crystal; symmetry; method; modulus of elasticity in shear [GPa]
monoclinic Ta5VC2I2; Cm, no. 8; ML-DFT (r2SCAN); 38.7
trigonal KBiZn2Te4; P-3m1, no. 164; ML-r2SCAN+rVV10; 17.7
cubic Zr4TcFe3; Im-3m, no. 229; ML-DFT (r2SCAN); 62
monoclinic Cu7Ga16SeS32; C2/m, no. 12; ML-r2SCAN+rVV10; 25.1
tetragonal SrCa2LaSc2Cd6; P4mm, no. 99; ML-DFT (r2SCAN); 23.6
trigonal Mn3Fe2As5; P3, no. 143; ML-DFT (r2SCAN); 45.8
monoclinic Sr2LaSn6Ge3; Pm, no. 6; ML-DFT (r2SCAN); 23.2
cubic NbTi2; Fd-3m, no. 227; ML-r2SCAN+rVV10; 29.8
orthorhombic Ca2LuO2(AsO4); Cmc21, no. 36; ML-r2SCAN+rVV10; 42.1
rhombohedral AgZn2Al; R3m, no. 160; ML-DFT (r2SCAN); 28.3
cubic NaCaCs2H6; Fm-3m, no. 225; ML-DFT-PBEsol; 12.5
cubic KAg3S2; Fm-3m, no. 225; ML-r2SCAN+rVV10; 9.8